# Surrogate-model predictions

ML-r²SCAN gives a (110) slab of Ge2Bi2O7 (Pnma) an ionization potential of 6.47 eV.
ML-r2SCAN+U predicts that a (010) slab of gallium(III) phosphate (C2221) has an ionization potential of 8.71 eV.
ML-r²SCAN predicts that a (001) slab of Ga2InYBa2O8 (P21) has an ionization potential of 5.38 eV.
ML-r2SCAN+rVV10 gives a (1-10) slab of C17H14ClFN2O (P-1) an ionization potential of 5.51 eV.
ML-r²SCAN predicts that a (100) slab of lithium tetraiodogallate (I-4) has an ionization potential of 6.81 eV.
ML-r²SCAN gives a (011) slab of NdCaCsTe3 (Pmmn) (remark: 4f levels left out) an ionization potential of 4.50 eV.
ML-r2SCAN+rVV10 predicts that the (10-2) surface of BaPt2As3 (P21/c) has an ionization potential of 3.97 eV.
ML-r²SCAN gives a (010) slab of GaZnCuSe3 (Cm) an ionization potential of 5.26 eV.
ML-r²SCAN predicts that a (103) slab of PmP2O6Br (P43212) (remark: 4f levels left out) has an ionization potential of 7.11 eV.
ML-r²SCAN predicts that a (10-10) slab of NiSrOS (P63mc) has an ionization potential of 4.41 eV.
ML-r²SCAN gives the (0001) surface of HfTiSn2O6 (R3m) an ionization potential of 5.34 eV.
ML-r²SCAN gives the (10-14) surface of CaMgTe2 (R-3m) an ionization potential of 4.96 eV.